CuNiF2Cl2 (space group P1); ML-r2SCAN+U+rVV10 shifted to the HSE06 gap; birefringence at long wavelengths: 0.178
KPaTeO6 (space group Imma); ML-r2SCAN shifted to the HSE06 gap; birefringence at long wavelengths: 0.0264
MgNiMn3O8 (space group C2/m); ML-r2SCAN+U shifted to the HSE06 gap; birefringence at long wavelengths: 0.248
Na3Bi2ScS6 (space group C2/m); ML-r2SCAN shifted to the HSE06 gap+SOC; birefringence at long wavelengths: 0.34
Ga3AsSe3 (space group Pmn21); ML-r2SCAN shifted to the HSE06 gap; birefringence at long wavelengths: 0.036
Cs2Nd2S5 (space group Cmce); ML-r2SCAN+rVV10 shifted to the HSE06 gap; birefringence at long wavelengths: 0.171
Sr4FeNbO8 (space group Cmmm); ML-r2SCAN+U shifted to the HSE06 gap; birefringence at long wavelengths: 0.0247
KRb2Sc3F12 (space group R-3m); ML-r2SCAN shifted to the HSE06 gap+SOC; birefringence at long wavelengths: 0.0269
Ni2OF2 (space group P42/nmc); ML-r2SCAN shifted to the HSE06 gap; birefringence at long wavelengths: 0.044
Mg3Cr2F12 (space group P-421m); ML-r2SCAN shifted to the HSE06 gap; birefringence at long wavelengths: 0.0173
BaMgS2 (space group Fdd2); ML-r2SCAN shifted to the HSE06 gap; birefringence at long wavelengths: 0.0217
ordered W0.75Mo0.25Te0.5Se1.5 (space group R3m); ML-r2SCAN+rVV10 shifted to the HSE06 gap; birefringence at long wavelengths: 0.79
Mg6AsP2N (space group P21/c); ML-r2SCAN+rVV10 shifted to the HSE06 gap; birefringence at long wavelengths: 0.042
K2CrGd(P2S7)2 (space group P1); ML-r2SCAN+U shifted to the HSE06 gap; birefringence at long wavelengths: 0.111
CsRb2Cl3 (space group P-3m1); ML-r2SCAN+rVV10 shifted to the HSE06 gap; birefringence at long wavelengths: 0.0020
CsZnPdF5 (space group Imma); ML-r2SCAN shifted to the HSE06 gap; birefringence at long wavelengths: 0.040
AcTeCl (space group Pnma); ML-r2SCAN+rVV10 shifted to the HSE06 gap; birefringence at long wavelengths: 0.079
Rb4SiSe4 (space group P42/nmc); ML-r2SCAN+rVV10 shifted to the HSE06 gap; birefringence at long wavelengths: 0.0086
K2SiS3 (space group C2/m); ML-r2SCAN+rVV10 shifted to the HSE06 gap; birefringence at long wavelengths: 0.097
KBa2Nb3O10 (space group P4/mmm); ML-r2SCAN shifted to the HSE06 gap; birefringence at long wavelengths: 0.036
Rb2HgSI2 (space group P21); ML-r2SCAN+rVV10 shifted to the HSE06 gap; birefringence at long wavelengths: 0.108
FrInMo2O8 (space group Pnma); ML-r2SCAN shifted to the HSE06 gap; birefringence at long wavelengths: 0.0196
RbBa(HF2)3 (space group R-3); ML-r2SCAN shifted to the HSE06 gap; birefringence at long wavelengths: 0.0195
GaSiCN (space group R3m); ML-r2SCAN shifted to the HSE06 gap; birefringence at long wavelengths: 0.049
Ba2Zn2OTe2F2 (space group I4/mmm); ML-r2SCAN shifted to the HSE06 gap; birefringence at long wavelengths: 0.150
ordered MgAl0.5Ga1.5H8 (space group P21/m); ML-r2SCAN+rVV10 shifted to the HSE06 gap; birefringence at long wavelengths: 0.035
CsLu(NH2)4 (space group C2/c); ML-r2SCAN shifted to the HSE06 gap; birefringence at long wavelengths: 0.032
Ag2BeSiS4 (space group I-4); ML-r2SCAN shifted to the HSE06 gap; birefringence at long wavelengths: 0.074
In2BrCl4 (space group C2/c); ML-r2SCAN+U shifted to the HSE06 gap; birefringence at long wavelengths: 0.081
Ba2CuUO6 (space group I4/mmm); ML-r2SCAN shifted to the HSE06 gap+SOC; birefringence at long wavelengths: 0.113
C32H16Cl2O8Sn (space group P-1); ML-r2SCAN+rVV10 shifted to the HSE06 gap; birefringence at long wavelengths: 0.42
Ge20H24N2O14Rb2 (space group P-1); ML-r2SCAN+rVV10 shifted to the HSE06 gap; birefringence at long wavelengths: 0.077